These calculated values have been blurred a little, so none is exact

4H-SiC, substitutional magnesium on the silicon sublattice beside substitutional germanium on the silicon sublattice by approximate HSE06 -> energy lowering upon pairing, Ge_Si(0) + Mg_Si(-2) → Ge_Si–Mg_Si(-2) -0.23 eV